ML-DFT (r2SCAN) gives YZn$_5$Rh$_3$Au$_6$ in #124 a plasmonic quality factor −ε$_1$/ε$_2$ at 633 nm of 0.3.
ML-DFT (r2SCAN) predicts that TiRh3 in Pm-3m has a plasmonic quality factor −ε$_1$/ε$_2$ at 633 nm of 0.1.
ML-DFT (r2SCAN) gives YScSi in #139 a plasmonic quality factor −ε$_1$/ε$_2$ at 633 nm of 0.0.
ML-DFT (r2SCAN) gives Mg$_2$RhGe in #225 a plasmonic quality factor −ε$_1$/ε$_2$ at 633 nm of 0.3.
ML-DFT (r2SCAN) gives La$_2$MgNb$_2$Sb$_4$Ru$_7$ in #129 a plasmonic quality factor −ε$_1$/ε$_2$ at 633 nm of 0.0.
ML-DFT (r2SCAN) gives La$_4$CoGe in #15 a plasmonic quality factor −ε$_1$/ε$_2$ at 633 nm of 0.0.
ML-DFT (r2SCAN) predicts that Sc$_5$Zn$_{21}$InRh$_7$ in #12 has a plasmonic quality factor −ε$_1$/ε$_2$ at 633 nm of 0.3.
ML-DFT (r2SCAN) gives Al$_2$Ni$_2$Ir$_2$Au$_9$ in #141 a plasmonic quality factor −ε$_1$/ε$_2$ at 633 nm of 0.4.
ML-r²SCAN+rVV10 gives LiCuGa$_2$ in #123 a plasmonic quality factor −ε$_1$/ε$_2$ at 633 nm of 1.0.
ML-DFT (r2SCAN) gives In$_2$Ge in #2 a plasmonic quality factor −ε$_1$/ε$_2$ at 633 nm of 0.4.
ML-DFT (r2SCAN) gives orthorhombic CuNi5B6 in Cmmm a plasmonic quality factor −ε$_1$/ε$_2$ at 633 nm of 0.1.
ML-DFT (r2SCAN) predicts that LaYP$_2$Pb$_2$Au in #71 has a plasmonic quality factor −ε$_1$/ε$_2$ at 633 nm of 0.0.
ML-DFT (r2SCAN) predicts that YbCo$_2$ in #139 has a plasmonic quality factor −ε$_1$/ε$_2$ at 633 nm of 0.2.
ML-DFT (r2SCAN) gives SrCaSnH$_3$Pd$_4$ in #15 a plasmonic quality factor −ε$_1$/ε$_2$ at 633 nm of 0.3.
ML-DFT (r2SCAN) gives YMgNi$_2$As$_2$ in #164 a plasmonic quality factor −ε$_1$/ε$_2$ at 633 nm of 0.0.
ML-DFT (r2SCAN) gives Sr$_2$Li$_3$Tm$_3$In$_2$ in #42 a plasmonic quality factor −ε$_1$/ε$_2$ at 633 nm of 0.4.